# Approximate values from a learned model for real and hypothetical materials

Calculations on Ag2MgF4 in Pbam with ML-r2SCAN yield a mh of 6 mₑ.
With ML-r²SCAN+U+rVV10, we obtain for Tl2AlCrCl6 in #148 a mh of 1.6 mₑ.
With ML-r2SCAN, we obtain for CaZn2O3 in Cmc21 a mh of 2.8 mₑ.
With ML-r²SCAN+rVV10, we obtain for C9H7BrN2O in #14 a mh of 6 mₑ.
With ML-r2SCAN, we obtain for Na2ThMnTe4 in #10 a mh of 0.9 mₑ.
With ML-r²SCAN+U, we obtain for Na2MgF4 in #55 a mh of 9 mₑ.
With ML-r²SCAN+rVV10, we obtain for C10H22N4S2 in #146 a mh of 9 mₑ.
With ML-r²SCAN+U, we obtain for ZnCr2GeO6 in #146 a mh of 5 mₑ.
With ML-r2SCAN, we obtain for Sc8BeGaB13O34 in #4 a mh of 9 mₑ.
Calculations on C11H10Cl2N4OZn in #43 with ML-r²SCAN+rVV10 yield a mh of 9 mₑ.
Calculations on K3Bi4(VO4)2F9 in #11 with ML-r2SCAN yield a mh of 2.9 mₑ.
With ML-r²SCAN+rVV10, we obtain for C9H12BrNO3S in #2 a mh of 9 mₑ.
Calculations on La3LuCu2O8 in P4mm with ML-r2SCAN yield a mh of 0.6 mₑ.
Calculations on RaBe4SnSe3S3 in #99 with ML-r²SCAN+rVV10, averaged at 300 K yield a mean hole effective mass mh* of 0.6 mₑ.
With ML-r2SCAN, we obtain for K6MgGa2SeS6 in #42 a mh of 4 mₑ.
Calculations on PbMg7Ni16O32 in #5 with ML-r²SCAN+U yield a mh of 5 mₑ.